Machine-learning estimates, not calculations

## Cs$_2$PbCl$_6$(100)/CdP$_2$(010) interface
ML-predicted r2SCAN+rVV10 results
work of separation W$_{sep}$: 0.37 J/m²

## TiGe$_2$(111)/Pd$_3$Sn(100) interface
ML-predicted r2SCAN+rVV10 results
work of separation W$_{sep}$: 3.23 J/m²

## FePt(101)/NiGe(011) interface
ML-predicted r2SCAN+rVV10 results
work of separation W$_{sep}$: 2.49 J/m²

## InTe(110)/Ti$_2$InN(0001) interface
ML-predicted r2SCAN+rVV10 results
work of separation W$_{sep}$: 2.73 J/m²

## Nb(110)/Mg$_3$Sb$_2$(10-11) interface
ML-predicted r2SCAN+rVV10 results
remark: this method failed a lab check: work of separation
work of separation W$_{sep}$: 2.09 J/m²

## Cmc21 WP2(010) on Fm-3m Pb(100)
ML-predicted r2SCAN+rVV10 results
work of separation W$_{sep}$: 0.96 J/m²

## MoN(11-20)/Rb$_2$S(111) interface
ML-predicted r2SCAN+rVV10 results
remark: this method failed a lab check: work of separation
work of separation W$_{sep}$: 1.03 J/m²

## Ta$_5$Ge$_3$(110)/ThRh$_3$(111) interface
ML-predicted r2SCAN+rVV10 results
work of separation W$_{sep}$: 4.38 J/m²

## I4/mmm In(001) on Fm-3m NaF(100)
ML-predicted r2SCAN+rVV10 results
remark: this method failed a lab check: work of separation
work of separation W$_{sep}$: 0.29 J/m²

## I4/mcm Nb5Ge3(110) on P2/c Lu2WO6(101)
ML-predicted r2SCAN+rVV10 results
remark: this method failed a lab check: work of separation
work of separation W$_{sep}$: 2.39 J/m²

## YIr$_2$(100)/ScSb(100) interface
ML-predicted r2SCAN+rVV10 results
work of separation W$_{sep}$: 2.32 J/m²

## Zr$_5$Te$_4$(100)/TiSe(10-10) interface
ML-predicted r2SCAN+rVV10 results
work of separation W$_{sep}$: 0.36 J/m²